Estimates from a network trained on simulations for possibly hypothetical materials:

| compound | space group | method | elastic stiffness constant C13 [GPa] |
|---|---|---|---|
| CoPd3 | C2/m | ML-r2SCAN meta-GGA | 127 |